Machine-learning estimates, not calculations

## 4H-SiC, interstitial N diffusion, charge state +1
ML-predicted r2SCAN results
migration barrier: 2.41 eV

## monoclinic HfO2 (No. 14), complex formed by a vanadium interstitial defect and Sn on the Hf site
ML-estimated HSE06 results
binding energy (positive if they attract) (between neutral defects): 0.51 eV